Zn0.875Cd0.125Se/Al0.375Ga0.625As0.75Sb0.25 on Zn0.875Cd0.125Se(001) | ML-HSE06 + spin-orbit coupling (remark: this method failed a lab check) | VBO (first layer − the second layer): -1.08 eV